Estimates, from a fitted model

# ML-estimated melting point [K]; ML-estimated atomic volume Ω [Å³ per atom]; ML-estimated bulk modulus K [GPa]
Li6MgCl8, 823 18.25 30.8
Mg₄Ti₃Mo₄, 1441 17.87 97
Yb4B2S2O7, 1805 13.14 126
SiAsPt, 1449 16.80 163
SrCd(GeN₂)₂, 1642 13.98 131
Pd₃Sn₇, 866 21.5 92
GaBi₇Se₉S₃, 952 27.0 42.4
VGe2, 1442 14.89 135
GdYTiSi2Ge, 1860 19.91 92
Na7Ge2, 811 27.8 19.5
Sc₂MnTl (#225), 1398 20.1 79
Mo₂Pt (#194), 2174 15.30 282
LaCu0.2Tl0.2Te2, 1504 31.9 45.8
In₃Os, 1273 22.4 91
EuCdSiS₄, 1343 23.4 46.4
CF3, 165 13.19 6.6